Calculated results with some random noise added

approximate HSE06 run on 4H-SiC, nearest-neighbor pair of the C vacancy and Mg on the Si site finished: energy lowering upon pairing, Mg_Si(-1) + v_C(+2) → Mg_Si–v_C(+1) = 2.44 eV
approximate HSE06 run on anatase TiO2, V_O defect adjacent to one Al atom in place of a host Ti atom finished: pair binding energy for a Fermi level at mid-gap = 0.2 eV
approximate HSE06 run on monoclinic HfO2, Zr on Hf's site next to a vacancy of O finished: fixed-charge binding energy for Zr_Hf(-1) + v_O(-1) → Zr_Hf–v_O(-2) = 0.01 eV
approximate HSE06 run on monoclinic ZrO2, single Si atom replacing Zr and the C_O substitutional defect on neighbouring sites finished: binding energy for C_O(+3) + Si_Zr(0) → C_O–Si_Zr(+3) = 2.53 eV
approximate HSE06 run on germanium, Si occupying one Ge site and Bi on the Ge sublattice side by side finished: binding energy associated with Bi_Ge(+1) + Si_Ge(0) → Bi_Ge–Si_Ge(+1) = -0.09 eV
approximate HSE06 run on silicon, Au on Si's site next to Se on Si's site finished: binding energy (Fermi level at the conduction band's bottom) = 1.88 eV
approximate HSE06 run on bulk 2H-MoS2, P on the S sublattice in the first coordination shell of substitutional Nb on the Mo site finished: binding energy for Nb_Mo(-1) + P_S(-1) + h⁺ → Nb_Mo–P_S(-1) = 0.13 eV
approximate HSE06 run on cubic BN, C-on-N substitution and a single O atom replacing N on neighbouring sites finished: pair binding energy (C_N(-1) + O_N(+1) → C_N–O_N(0)) = 0.95 eV
approximate HSE06 run on diamond, phosphorus on the carbon site next to a carbon interstitial finished: binding energy (positive if they attract) (P_C(+1) + C_i(+1) → P_C–C_i(+2)) = -0.1 eV
approximate HSE06 run on zinc-blende GaAs, Ga monovacancy directly beside the Te_As substitutional defect (remark: v_Ga can rearrange into a lower defect) finished: binding energy (positive if they attract) (Te_As(+1) + v_Ga(-1) → Te_As–v_Ga(0)) = 1.34 eV
approximate HSE06 run on ZrSiO4 [I41/amd], nearest-neighbor pair of an Al_Si substitution and substitutional Al on the Si sublattice finished: binding energy in the neutral charge state = 0.82 eV
approximate HSE06 run on wurtzite ZnO, Na_Zn-Si_Zn complex (remark: a level of Na_Zn may be missing) finished: E_B (neutral) = 3.57 eV
approximate HSE06 run on wurtzite GaN, extra, interstitial Ga atom beside Mn in place of one Ga atom (remark: Mn_Ga–Ga_i(+1) has rearranged away from the named sites) finished: binding energy of the pair in charge state +1 = 3.11 eV
approximate HSE06 run on cubic Sc2O3 [Ia-3], vacancy of O next to interstitial H (remark: the atom fills the vacancy) finished: charge-conserving binding energy for v_O(+1) + H_i(-1) → v_O–H_i(0) = 1.22 eV
approximate HSE06 run on rhombohedral LaAlO3, nearest-neighbour configuration of substitutional Hf on the Al site and one Hf atom in place of a host Al atom (remark: the host may rearrange around Hf_Al–Hf_Al(0)) finished: binding energy (positive if they attract) (Hf_Al(+1) + Hf_Al(+1) + 2 e⁻ → Hf_Al–Hf_Al(0)) = 1.17 eV
approximate HSE06 run on HfSiO4 [I41/amd], P substituting for Si immediately neighbouring interstitial H (remark: the host may rearrange around P_Si–H_i(-6); some electrons of P_Si–H_i(-6) may be the host's own; P_Si–H_i(-6) may not be converged; some electrons of P_Si(-5) may be the host's own; P_Si(-5) may not be converged) finished: pair binding energy at total charge -6 = -0.07 eV
approximate HSE06 run on α-quartz SiO2, nearest-neighbor pair of a missing oxygen atom and nitrogen at an oxygen site (remark: N_O–v_O(+2) has rearranged away from the named sites) finished: complex binding energy, N_O(0) + v_O(+2) → N_O–v_O(+2) = 1.04 eV
approximate HSE06 run on MgO [Fm-3m], lithium at a magnesium site beside boron substituting for magnesium finished: Fermi-level-dependent binding energy at mid-gap = 0.93 eV
approximate HSE06 run on β-Si3N4, Hf_Si-Mg_Si complex finished: binding energy with pair and constituents neutral = 0.45 eV
approximate HSE06 run on InGaZnO4 [P2/m], vacancy of Zn next to a vacancy of Zn, an ordered alloy (remark: v_Zn–v_Zn can rearrange into a lower defect) finished: complex binding energy, v_Zn(-2) + v_Zn(-1) → v_Zn–v_Zn(-3) = 0.08 eV
approximate HSE06 run on Hf0.5Zr0.5O2 in hafnia's polar orthorhombic form, with Hf and Zr in alternate (001) planes, Sr on Hf's site next to Sr on Hf's site (remark: the host may rearrange around Sr_Hf–Sr_Hf(+1); a lower state of Sr_Hf–Sr_Hf(+1) may be missing; the host may rearrange around Sr_Hf(+1)) finished: binding energy (positive if they attract) (Sr_Hf(0) + Sr_Hf(+1) → Sr_Hf–Sr_Hf(+1)) = 0.79 eV